Surrogate-model predictions for real and hypothetical materials

ML-r²SCAN, quasi-harmonic to first order run on Ca3Se4 (I-43d) finished: r²SCAN orientation-averaged coefficient of linear thermal expansion at 300 K = 21.6 10⁻⁶/K
ML-r2SCAN run on Zn-Ag-Au compound Zn6Ag8Au9 (No. 160) finished: orientation-averaged linear expansion coefficient α(300 K) = 19.7 10⁻⁶/K
ML-r²SCAN, quasi-harmonic to first order run on Pt-Ga compound PtGa (No. 221) finished: r²SCAN orientation-averaged coefficient of linear thermal expansion at 300 K = 17.7 10⁻⁶/K
ML-r²SCAN, quasi-harmonic to first order run on NbSeO5 (No. 146) finished: r²SCAN orientation-averaged coefficient of linear thermal expansion at 300 K = 9.7 10⁻⁶/K
ML-r²SCAN, quasi-harmonic to first order run on HfZr8Ti3O24 (hafnium zirconium titanium oxide) (No. 43) finished: r²SCAN orientation-averaged coefficient of linear thermal expansion at 300 K = 8.3 10⁻⁶/K
ML-r²SCAN, quasi-harmonic to first order run on LaNi5 (P6/mmm) finished: r²SCAN orientation-averaged coefficient of linear thermal expansion at 300 K = 11.2 10⁻⁶/K
ML-r²SCAN, quasi-harmonic to first order run on Mg-Rh-Zn compound MgRh6Zn (No. 12) finished: r²SCAN orientation-averaged coefficient of linear thermal expansion at 300 K = 9.8 10⁻⁶/K
ML-r²SCAN, quasi-harmonic to first order run on Sr4Be3Si3O13 (P-43n) finished: r²SCAN orientation-averaged coefficient of linear thermal expansion at 300 K = 6.9 10⁻⁶/K
ML-r2SCAN run on Ba3Sc2Cu2PdO10 (No. 11) finished: orientation-averaged linear expansion coefficient α(300 K) = 10.7 10⁻⁶/K
ML-r²SCAN, quasi-harmonic to first order run on Zn16Si8O31Se (No. 1) finished: r²SCAN orientation-averaged coefficient of linear thermal expansion at 300 K = 2.5 10⁻⁶/K
ML-r²SCAN, quasi-harmonic to first order run on Ag3InHfO5 (silver indium hafnium oxide) (No. 198) finished: r²SCAN orientation-averaged coefficient of linear thermal expansion at 300 K = 6.1 10⁻⁶/K
ML-r²SCAN, quasi-harmonic to first order run on NbGaSi (I41/amd) finished: r²SCAN orientation-averaged coefficient of linear thermal expansion at 300 K = 9.0 10⁻⁶/K
ML-r²SCAN, quasi-harmonic to first order run on Mg-In compound MgIn (No. 191) finished: r²SCAN orientation-averaged coefficient of linear thermal expansion at 300 K = 21.1 10⁻⁶/K
ML-r²SCAN, quasi-harmonic to first order run on La6Mg23Si (lanthanum magnesium silicide) (No. 225) finished: r²SCAN orientation-averaged coefficient of linear thermal expansion at 300 K = 15.9 10⁻⁶/K
ML-r2SCAN run on Hf-V-Co-Ru compound Hf3VCoRu (No. 139) finished: orientation-averaged linear expansion coefficient α(300 K) = 7.3 10⁻⁶/K
ML-r2SCAN run on Nb-Ru compound Nb3Ru (No. 221) finished: orientation-averaged linear expansion coefficient α(300 K) = 6.1 10⁻⁶/K
ML-r2SCAN run on Li8TaO6 (lithium tantalum oxide) (No. 2) finished: orientation-averaged linear expansion coefficient α(300 K) = 18.8 10⁻⁶/K
ML-r²SCAN+rVV10, quasi-harmonic to first order run on CaGeS2 (No. 6) finished: r²SCAN orientation-averaged coefficient of linear thermal expansion at 300 K = 12.1 10⁻⁶/K
ML-r2SCAN run on CsZr2(AsO4)3 (No. 198) finished: orientation-averaged linear expansion coefficient α(300 K) = 3.5 10⁻⁶/K
ML-r²SCAN, quasi-harmonic to first order run on V-W-Cu compound VWCu6 (No. 187) finished: r²SCAN orientation-averaged coefficient of linear thermal expansion at 300 K = 12.0 10⁻⁶/K
ML-r²SCAN, quasi-harmonic to first order run on La2Mo2C3 (lanthanum molybdenum carbide) (No. 12) finished: r²SCAN orientation-averaged coefficient of linear thermal expansion at 300 K = 6.2 10⁻⁶/K
ML-r²SCAN, quasi-harmonic to first order run on Mg2PtO4 (Fd-3m) finished: r²SCAN orientation-averaged coefficient of linear thermal expansion at 300 K = 5.9 10⁻⁶/K
ML-r²SCAN+rVV10, quasi-harmonic to first order run on Y3InTe6 (R3) finished: r²SCAN orientation-averaged coefficient of linear thermal expansion at 300 K = 9.9 10⁻⁶/K
ML-r²SCAN, quasi-harmonic to first order run on Sc-Cr-Fe compound Sc2CrFe3 (No. 194) finished: r²SCAN orientation-averaged coefficient of linear thermal expansion at 300 K = 11.1 10⁻⁶/K